These calculated values have been blurred a little, so none is exact

Task: estimate the approximate HSE06 result for Mg substituting for Hf and Y occupying one Hf site on neighbouring sites in Hf0.5Zr0.5O2 in hafnia's polar orthorhombic form, with Hf and Zr in alternate (001) planes (remark: Mg_Hf–Y_Hf(-3) can rearrange into a lower defect; Mg_Hf–Y_Hf can rearrange into a lower defect).
Answer: -1/-3 level relative to the VBM 1.5 eV

Task: estimate the approximate HSE06 result for a complex of Zr at a site normally held by Hf and Zr substituting for Hf at nearest-neighbour separation in monoclinic HfO2.
Answer: binding energy of the pair in charge state -1 0.1 eV

Q: What does approximate HSE06 give for a complex of F in place of one O atom and substitutional Hf on the Ga sublattice in β-Ga2O3?
A: The binding energy for E_F pinned at the conduction band's bottom is -0.61 eV.

Q: What does approximate HSE06 give for a complex of aluminum on the tin site and a vacant oxygen site in tetragonal rutile SnO2?
A: The ε(+2/+1) measured down from the conduction band edge is 3.19 eV.

Task: estimate the approximate HSE06 result for Zr at a Si site next to a vacancy on the Si site in alpha-quartz SiO2 (remark: Zr_Si–v_Si can rearrange into a lower defect).
Answer: pair binding energy at total charge -1 4.28 eV

Q: What does approximate HSE06 give for a nearest-neighbor pair of a vacant oxygen site and a vacancy on the beryllium site in wurtzite BeO?
A: The E_C − ε(+1/0) is 8.42 eV.

Q: What does approximate HSE06 give for a complex of C in place of one Ga atom and a V_N vacancy in wurtzite GaN (remark: C_Ga–v_N can rearrange into a lower defect)?
A: The pair binding energy (C_Ga(+1) + v_N(0) → C_Ga–v_N(+1)) is 1.64 eV.

Q: What does approximate HSE06 give for N replacing an As atom paired with a Li atom at an interstitial site in zinc-blende GaAs (remark: the host may rearrange around N_As–Li_i(-1))?
A: The transition level above valence band (+1/-1) is 1.1 eV.

Task: estimate the approximate HSE06 result for Si at a site normally held by La adjacent to N on the O sublattice in A-La2O3 (remark: the host may rearrange around N_O(+2)).
Answer: energy lowering upon pairing, N_O(+2) + Si_La(+1) → N_O–Si_La(+3) 0.38 eV

Task: estimate the approximate HSE06 result for Ca on the Al sublattice and an interstitial Cu atom side by side in sapphire (Al2O3) (remark: the host may rearrange around Ca_Al–Cu_i(-2); the host may rearrange around Cu_i(-1)).
Answer: energy lowering upon pairing, Ca_Al(-1) + Cu_i(-1) → Ca_Al–Cu_i(-2) 0.6 eV

Q: What does approximate HSE06 give for interstitial C beside substitutional P on the Si sublattice in Si-I?
A: The association energy for P_Si(+1) + C_i(-1) + e⁻ → P_Si–C_i(-1) is 1.71 eV.

Q: What does approximate HSE06 give for a Si_Ge substitution paired with a vacant Ge site in quartz-type GeO2 (remark: Si_Ge–v_Ge(0) has rearranged away from the named sites; the host may rearrange around Si_Ge–v_Ge(0); Si_Ge–v_Ge can rearrange into a lower defect; v_Ge can rearrange into a lower defect)?
A: The energy lowering upon pairing, Si_Ge(0) + v_Ge(0) → Si_Ge–v_Ge(0) is 0.42 eV.

Task: estimate the approximate HSE06 result for the 1NN complex of Cl on the O sublattice with Hf substituting for Zr in monoclinic ZrO2.
Answer: neutral binding energy -0.16 eV

Q: What does approximate HSE06 give for a missing Al atom in B3 AlAs (remark: v_Al can rearrange into a lower defect)?
A: The depth of the 0/-1 level below the CBM is 1.05 eV.

Q: What does approximate HSE06 give for the first-neighbour pair formed by interstitial H and N on the O sublattice in rhombohedral LaAlO3?
A: The complex binding energy for total charge 0 is 1.72 eV.

Q: What does approximate HSE06 give for substitutional Na on the Mg site paired with one Li atom in place of a host Mg atom at nearest-neighbour distance in rock-salt MgO?
A: The binding energy (positive if they attract) (Li_Mg(0) + Na_Mg(-1) → Li_Mg–Na_Mg(-1)) is 0.34 eV.

Q: What does approximate HSE06 give for Al at a Si site beside an Al atom occupying a Si site in β-Si3N4?
A: The stabilization energy of the pair in Al_Si(-1) + Al_Si(0) → Al_Si–Al_Si(-1) is 0.52 eV.

Q: What does approximate r2SCAN give for Fe hopping via vacancies in BN (space group F-43m) (zinc-blende, on B's site, paired with a vacancy of B, charge -3, unpaired electrons: 1)?
A: The migration barrier (in all three dimensions) is 5.12 eV.

Q: What does approximate HSE06 give for the 1NN complex of an interstitial O atom with one H atom in an interstitial position in cubic Y2O3 (space group Ia-3)?
A: The transition level above valence band (+2/+1) is 0.23 eV.

Task: estimate the approximate r2SCAN result for interstitial palladium diffusion in InGaAs2 (space group P-4m2) (ordered zinc-blende, charge 0).
Answer: migration barrier (within the (0 0 1) plane) 0.4 eV

Task: estimate the approximate HSE06 result for a complex of an yttrium atom occupying a hafnium site and a vacant oxygen site in hafnon, HfSiO4.
Answer: transition level for +1/-1 relative to the VBM 3.89 eV

Task: estimate the approximate r2SCAN result for Ti(i) with charge +1 in zinc-blende ZnS (unpaired electrons: 3) (remark: If the spin changes on the way, to 1 unpaired electrons, the barrier in r2SCAN could be as low as 1.22 eV; If the spin changes on the way, to 1 unpaired electrons, the barrier in HSE06 could be as low as 1.34 eV).
Answer: energy barrier for diffusion (excluding formation) (in all three dimensions) 1.04 eV

Task: estimate the approximate HSE06 result for the Al_Sc-Zr_Sc pair in C-type Sc2O3.
Answer: binding energy (positive if they attract) (Al_Sc(0) + Zr_Sc(-1) → Al_Sc–Zr_Sc(-1)) 0.04 eV

Task: estimate the approximate HSE06 result for F in interstitial configuration in the +1 charge state in anatase TiO2 (remark: At the highest saddle the closed shell isn't the lowest electronic state).
Answer: energy barrier for diffusion (excluding formation) (within the (0 0 1) plane) 3.55 eV

Task: estimate the approximate HSE06 result for Be replacing an Al atom paired with a C atom occupying a N site in wurtzite AlN.
Answer: charge-conserving binding energy for Be_Al(-1) + C_N(-1) → Be_Al–C_N(-2) -0.5 eV

Task: estimate the approximate HSE06 result for an empty Si lattice site and substitutional Al on the Si site side by side in 4H-SiC (space group P63mc) (remark: Al_Si–v_Si(0) can rearrange into a lower defect; Al_Si–v_Si can rearrange into a lower defect; v_Si can rearrange into a lower defect).
Answer: binding energy (positive if they attract) (Al_Si(0) + v_Si(0) → Al_Si–v_Si(0)) 0.38 eV

Q: What does approximate HSE06 give for a complex of one H atom in an interstitial position and Zn occupying one Cu site at nearest-neighbour separation in cuprite Cu2O?
A: The complex binding energy for total charge +1 is -0.02 eV.

Task: estimate the approximate HSE06 result for substitutional N on the Se sublattice diffusing with a Se vacancy, q = +1 in bulk 2H-WSe2.
Answer: long-range migration barrier (within the (0 0 1) plane) 3.5 eV

Q: What does approximate HSE06 give for a complex of a single N atom replacing S and a single C atom replacing S at nearest-neighbour separation in bulk 2H-MoS2 (remark: C_S–N_S(-3) has its parts in two layers; at or just beyond a band edge in HSE06)?
A: The energy of the -1/-3 transition below the conduction band bottom is -0.07 eV.

Q: What does approximate HSE06 give for the nearest-neighbour pair of a single O atom replacing S and a vacancy on the W sublattice in 2H-WS2?
A: The -1/-2 level relative to the VBM is 1.6 eV.

Q: What does approximate HSE06 give for S_O with a neighbouring V_O in charge state 0 in Y3Al5O12 (garnet) (remark: At the highest saddle the closed shell isn't the lowest electronic state)?
A: The rate-limiting migration barrier (along [1 -1 -1]) is 4 eV.

Q: What does approximate r2SCAN give for the Si_Ta–V_Ta complex in TaC (rock-salt) (remark: The lowest form has the vacancy as far from the guest as the definition allows, so they may repel, and be kept together only by the definition)?
A: The migration barrier (in all three dimensions) is 4.59 eV.